Estimates from a network trained on simulations for possibly hypothetical materials:

[ML-r2SCAN+rVV10] Zn(0001)/Al-terminated Ti3AlC2(0001) interface (remark: this method failed a lab check): work of separation = 1.74 J m⁻²
[ML-r2SCAN+rVV10] Pt(001)/Ta2C(01−12) interface (remark: this method failed a lab check): work of separation = 5.14 J m⁻²
[ML-r2SCAN+rVV10] Sn(100)/Mo2N(100) interface (remark: this method failed a lab check): work of separation = 2.14 J m⁻²
[ML-r2SCAN+rVV10] Ni(111)/BaO-terminated BaSnO3(001) interface (remark: this method failed a lab check): work of separation = 0.88 J m⁻²
[ML-r2SCAN+rVV10] La(111) on Mo2C(111) (ζ-Fe2N structure) (remark: this method failed a lab check): work of separation = 3.16 J m⁻²
[ML-r2SCAN+rVV10] Ir(001)/Al-terminated Ti2AlN(0001) interface (remark: this method failed a lab check): work of separation = 5.62 J m⁻²
[ML-r2SCAN+rVV10] Pt(001)/Ti-terminated CaTiO3(010) interface (remark: this method failed a lab check): work of separation = 1.46 J m⁻²
[ML-r2SCAN+rVV10] CuPd(110)/Ti-terminated TiB2(0001) interface (remark: this method failed a lab check): work of separation = 4.99 J m⁻²
[ML-r2SCAN+rVV10] Pd(111)/NaTaO3(120) interface (remark: this method failed a lab check): work of separation = 0.86 J m⁻²
[ML-r2SCAN+rVV10] Rh(001)/MoSi2(001) interface (remark: this method failed a lab check): work of separation = 5.43 J m⁻²
[ML-r2SCAN+rVV10] Cr(110) on MoN(10−11) (δ-MoN structure) (remark: this method failed a lab check): work of separation = 4.09 J m⁻²
[ML-r2SCAN+rVV10] Pd(111) on SrO(001) (rock salt structure) (remark: this method failed a lab check): work of separation = 1.14 J m⁻²